Estimates for ideal, clean interfaces

surrogate r2SCAN+rVV10 gives the YNi2(111)/ZnTe(111)A interface (remark: this method failed a lab check: work of separation) a work of separation W_sep of 2.26 J/m^2.
surrogate r2SCAN+rVV10 predicts that the YPt2(110)/InF3(10-11) interface (remark: this method failed a lab check: work of separation) has a work of separation W_sep of 2.67 J/m^2.
surrogate r2SCAN+rVV10 gives the ThN(100)/Cu2CdSiTe4(110) interface (remark: this method failed a lab check: work of separation) a work of separation W_sep of 1.14 J/m^2.
surrogate r2SCAN+rVV10 predicts that the LaN(100)/Si(100) interface has a work of separation W_sep of 3.47 J/m^2.
surrogate r2SCAN+rVV10 predicts that the Mo3Ga(100)/FeNi3(100) interface has a work of separation W_sep of 5.18 J/m^2.
surrogate r2SCAN+rVV10 gives the Rh(111)/Ir3Si(101) interface a work of separation W_sep of 5.05 J/m^2.
surrogate r2SCAN+rVV10 gives Ta(110) on TaN(10−11) (ε-TaN structure) (remark: this method has passed no lab check, and failed one on pairs that react) a work of separation W_sep of 4.44 J/m^2.
surrogate r2SCAN+rVV10 predicts that the LiGa(100)/V3Si(100) interface has a work of separation W_sep of 2.48 J/m^2.
surrogate r2SCAN+rVV10 predicts that Cmcm ZrSi2(010) on R-3c Ga2O3(0001) (remark: this method failed a lab check: work of separation) has a work of separation W_sep of 2.11 J/m^2.
surrogate r2SCAN+rVV10 predicts that the LaRh2(100)/RuAs2(010) interface (remark: this method failed a lab check: work of separation) has a work of separation W_sep of 2.67 J/m^2.
surrogate r2SCAN+rVV10 gives the ZnSiN2(100)/Si(111) interface a work of separation W_sep of 2.22 J/m^2.
surrogate r2SCAN+rVV10 predicts that the TiAlN2(110) [rock salt (100)]/TiPtGe(100) interface (remark: this method failed a lab check: work of separation) has a work of separation W_sep of 1.86 J/m^2.
surrogate r2SCAN+rVV10 gives Fm-3m Ac(110) on I41/amd TiO2(112) (remark: this method failed a lab check: work of separation) a work of separation W_sep of 1.63 J/m^2.
surrogate r2SCAN+rVV10 predicts that the NaHF2(11-20)/InN(10-10) interface has a work of separation W_sep of 0.84 J/m^2.
surrogate r2SCAN+rVV10 predicts that the Ru4Si3(001)/Ba4Sb2O(001) interface (remark: this method failed a lab check: work of separation) has a work of separation W_sep of 1.43 J/m^2.
surrogate r2SCAN+rVV10 predicts that an Os(0001)/Co-terminated CoSi(111) stack (remark: this method has passed no lab check, and failed one on pairs that react) has a work of separation W_sep of 4.07 J/m^2.